Machine-learned estimates follow: all values approximate what the named method would give, and none is a calculation or measurement. Some random noise has been added.

Estimated work of separation for titanium (0001) on BaO-terminated cubic perovskite-type barium zirconate (001) with 11.4 atoms/nm² of oxygen between them (remark: not checked against measurements) (ML-predicted r2SCAN): 1.5 J m-2.
For the copper (111)/CrB-type vanadium monoboride (101) interface after the addition of 1/2 ML of sulfur (remark: this method has passed no lab check, and failed one on pairs that react), ML-predicted r²SCAN+rVV10 gives the relaxed adhesion energy (work per area to split the interface, minimized over which surface keeps the impurity) as about 1.2 J m-2.
[ML-predicted r²SCAN+rVV10] The relaxed separation work (lower of the values for leaving the impurity on the film or on the substrate) for iridium (111) deposited over an amount of oxygen equivalent to 0.57 ML on monazite-type lanthanum phosphate (001) (remark: this method failed a lab check: a work of adhesion's change between two substrates) is about 0.69 J m-2.
The short answer is that the ML-predicted r²SCAN+rVV10 relaxed separation work for a film of scandium (0001) on B-terminated aluminium diboride-type zirconium diboride (0001) with an amount of nitrogen equivalent to 1/4 ML at the interface (remark: this method has passed no lab check, and failed one on pairs that react) is 6.6 J m-2.
The predicted separation energy per unit area (after relaxation, impurity kept on the side that minimizes the energy) for tin (100) deposited over nitrogen impurities at 3.1e14 cm⁻² on spinel-type zinc aluminate (001) (remark: this method failed a lab check: a work of adhesion's change between two substrates), using ML-predicted r²SCAN+rVV10, is 0.83 J m-2.
With ML-predicted r²SCAN+rVV10, the relaxed work of separation (cost per unit area of detaching the film, with the impurity on the more favourable face) for silicon carbide (11-20) (4H type) covered first with oxygen impurities at 1.1e15 cm⁻² and then with tin (100) (remark: this method failed its lab check) is about 2.58 J m-2.
Method: ML-predicted r2SCAN; property: film-substrate work of separation (including relaxation, with the impurity remaining on the surface where it is more stable); structure: tin (100) on alumina (100) (β-gallia type) with fluorine at 9.2 atoms per nm² trapped beneath the film (remark: not checked against measurements); value: 0.5 J m-2.
Modelling the antimony (0001)/ruthenium diboride-type ruthenium diboride (110) interface with 11.4 atoms/nm² of carbon (remark: not checked against measurements) with ML-predicted r2SCAN, one finds that the relaxed separation energy per unit area is 0.1 J m-2.
